{"compound": "monolayer MoSi2N4 on NiSi2(110)", "method": "ML-r²SCAN+rVV10", "ideal work of separation (unrelaxed) [J/m²]": 0.34}
{"compound": "La2Au3Sb", "space_group": "No. 25", "method": "ML-r²SCAN", "plasma frequency ω_p [eV]": 3.15}
{"compound": "Co-Ta-P-Si metallic glass (19 at.% Ta, 15 at.% P and 3 at.% Si, balance Co)", "method": "ML-r²SCAN", "remark": "a learned potential made the glass; the modulus is about 15% above a fully relaxed glass's", "Young's modulus of elasticity [GPa]": 182}
{"compound": "a-SiTaON (17.3 at.% Si, 17.3 at.% Ta, 40.6 at.% O and 24.9 at.% N)", "method": "ML-r²SCAN", "remark": "a learned potential made the glass", "predicted band gap including tail states [eV]": 2.40}
{"compound": "amorphous silicon zirconium boron calcium oxide (Si0.77Zr0.12B0.06Ca0.05O1.92)", "method": "ML-r²SCAN+rVV10", "remark": "a learned potential made the glass", "density [g/cm3]": 2.56}
{"compound": "Ba8Ni7SnF32", "space_group": "No. 1", "method": "ML-r²SCAN+U", "electron band mass [m_e]": 23.1}
{"compound": "hexagonal Ti2AlC(0001) grown on rhombohedral InGaZnO4(11-20)", "method": "ML-r²SCAN+rVV10", "remark": "this method failed a lab check", "W_sep [J/m²]": 3.93}
{"compound": "I-42m Cu2ZnSiTe4(103) on R-3m Bi2Te2S(0001), fit 2", "method": "ML-r²SCAN+rVV10 with HSE06 band edges", "ΔE_v (Cu2ZnSiTe4 relative to Bi2Te2S) [eV]": 0.70}